Every entry in this file is a machine-learned estimate of what the listed functional would return, not a calculated or measured result. Some random noise has been added.

The ML-predicted HSE06 result for the binding energy of a single Bi atom replacing Ge directly beside Ta at a site normally held by Ge in SiGe (F-43m) (remark: all defects neutral) is about 0.62 eV.
The ML-predicted HSE06 result for the pair stabilization energy (energy saved by combining two neutral defects into a neutral complex) of a single Ta atom replacing Si with substitutional Ca on the Si site as its nearest neighbour in SiGe, ordered as zinc blende (the real alloy is random) is 1.54 eV.
For a monovacancy with two Ga and one N substituted in its first shell in silicon, the total binding energy (neutral cluster relative to all its separate neutral parts, positive if bound) at the ML-predicted HSE06 level of theory is 5.15 eV.
The ML-predicted HSE06 result for the total association energy (energy released when the vacancy and all dopants come together, all species neutral) of the vacancy-centred Be3SnV cluster in silicon is 5.50 eV.
Evaluating the neutral-pair binding energy (positive when the pair is more stable than its separate neutral parts) for a defect pair in SiGe with an extra Mn atom between lattice sites next to W substituting for Ge with ML-predicted HSE06 gives 1.8 eV.
With ML-predicted HSE06, the complex binding energy (sum of the two neutral formation energies minus that of the neutral pair) for one In atom in place of a host Ge atom immediately neighbouring one Zr atom in an interstitial position in germanium is 1.39 eV.
ML-predicted HSE06 | one Co atom in an interstitial position bound to the vacancy-dopant cluster AlV in Si | trap binding energy (last interstitial only, all species neutral, positive if trapped) | about 2.7 eV
